Estimated by a model fitted to DFT

monoclinic HfO2 [P21/c], Na_i–Si_Hf pair
functional: ML-HSE06
association energy ((Si_Hf–Na_i)⁻ from Si_Hf²⁻ + Na_i⁺, positive if bound): 1.35 eV